# Estimates from a network trained on simulations (not simulated directly)

At the ML-r2SCAN+rVV10 with HSE06 band edges level, Fe(110) on C(110) (diamond structure) shows an electron barrier of 4.03 eV.
At the ML-r2SCAN+rVV10 with HSE06 band edges level, Ga(010) on NaTaO3(120) (orthorhombic perovskite structure) shows an electron barrier of 0.00 eV.
At the ML-r2SCAN+rVV10 with HSE06 band edges level, brookite-structured TiO2(001) with a K(110) overlayer shows an electron barrier of 0.20 eV.
At the ML-r2SCAN+rVV10 with HSE06 band edges level, LiCl(001) with a Cu3Au(111) overlayer shows an electron barrier of 4.24 eV.
According to ML-r2SCAN+rVV10 with HSE06 band edges, La2SiO5(−101) with an Ag(001) overlayer has an electron barrier of 2.81 eV.
At the ML-r2SCAN+rVV10 with HSE06 band edges level, Li2O(111) with a Cd(0001) overlayer shows an electron barrier of 4.73 eV.
At the ML-r2SCAN+rVV10 with HSE06 band edges level, Pt(111) on ZrO2-ended BaZrO3(001) (cubic perovskite structure) shows an electron barrier of 2.50 eV.
At the ML-r2SCAN+rVV10 with HSE06 band edges level, CaSnO3(001) with a Sc(0001) overlayer shows an electron barrier of 0.10 eV.
According to ML-r2SCAN+rVV10 with HSE06 band edges, ScPO4(100) with a Bi(0001) overlayer has an electron barrier of 1.91 eV.
According to ML-r2SCAN+rVV10 with HSE06 band edges, ZnGa2O4(001) with an Al(001) overlayer has an electron barrier of 0.13 eV.
At the ML-r2SCAN+rVV10 with HSE06 band edges level, HfGeO4(112) with a Ni(001) overlayer shows an electron barrier of 2.79 eV.
According to ML-r2SCAN+rVV10 with HSE06 band edges, Pd(111) on BP(110) (zinc blende structure) has an electron barrier of 1.44 eV.
At the ML-r2SCAN+rVV10 with HSE06 band edges level, Al-ended LiAlO2(101) with an Os(0001) overlayer shows an electron barrier of 3.43 eV.
According to ML-r2SCAN+rVV10 with HSE06 band edges, MgF2(101) with a Cu(111) overlayer has an electron barrier of 3.37 eV.
At the ML-r2SCAN+rVV10 with HSE06 band edges level, BeAl2O4(100) with a Pt(001) overlayer shows an electron barrier of 5.72 eV.
At the ML-r2SCAN+rVV10 with HSE06 band edges level, SnO2(101) with a Ti(0001) overlayer shows an electron barrier of -0.16 eV.
At the ML-r2SCAN+rVV10 with HSE06 band edges level, LaGaO3(100) with a Cu(001) overlayer shows an electron barrier of 1.97 eV.
According to ML-r2SCAN+rVV10 with HSE06 band edges, Zr-ended SrZrO3(010) with a Sn(100) overlayer has an electron barrier of 1.74 eV.
At the ML-r2SCAN+rVV10 with HSE06 band edges level, Sn(100) on Li2SiO3(100) (lithium metasilicate structure) shows an electron barrier of 3.72 eV.
According to ML-r2SCAN+rVV10 with HSE06 band edges, YOF(0001) with a Tl(0001) overlayer has an electron barrier of 2.44 eV.
At the ML-r2SCAN+rVV10 with HSE06 band edges level, HfSiO4(101) with a Pb(001) overlayer shows an electron barrier of 3.62 eV.
At the ML-r2SCAN+rVV10 with HSE06 band edges level, Nb2O5(111) with an Ir(001) overlayer shows an electron barrier of 0.90 eV.
According to ML-r2SCAN+rVV10 with HSE06 band edges, Sr-ended SrHfO3(010) with a Pb(001) overlayer has an electron barrier of 2.82 eV.
According to ML-r2SCAN+rVV10 with HSE06 band edges, quartz-structured SiO2(0001) with an Os(0001) overlayer has an electron barrier of 3.21 eV.